(001)-oriented Sr2Ba2As2O surface [#139] by ML-r²SCAN → ionization energy 2.70 eV
Ba2YSe3 [#164] by ML-r²SCAN+rVV10 → plasma frequency 2.99 eV
zinc azide [#14] by ML-r²SCAN+rVV10 → formation energy 0.21 eV per atom
Mo2O4(P2O7) [#9], neutral oxygen vacancy (VO), O-rich growth conditions by ML-r²SCAN → formation energy 2.60 eV
RbCO3 [R3m], (11-23) surface by ML-r²SCAN → surface energy 0.19 J/m²
Te3Ga [#65] by ML-r²SCAN (remark: without LO-TO splitting) → highest zone-center phonon 185 cm⁻¹
Rh2Al2Bi [P3m1] by ML-r²SCAN+rVV10 → predicted band gap 0.00 eV
a-Si0.6La0.29Ti0.11O1.86 by ML-r²SCAN (remark: a learned potential made the glass) → formation energy -3.19 eV/atom
Si1−xGex (x = 0.90625)/In0.3125Al0.6875As0.9375Sb0.0625 heterojunction, coherently strained to (110)-oriented Si0.5Ge0.5 by ML-HSE06 with spin–orbit coupling (remark: this method failed a lab check) → electron barrier from the first layer into the second -0.14 eV
Ba3CaGeN4 [#52] by ML-r²SCAN → electronic permittivity 6.13
ZrRhTe [#63] by ML-r²SCAN → shear modulus 24.0 GPa
MgCd3Te4 [#121], aluminum replacing magnesium (AlMg) by ML-r²SCAN+rVV10 with HSE06 band edges (remark: further charges may be stable) → transition level above valence band (+1/0) 1.99 eV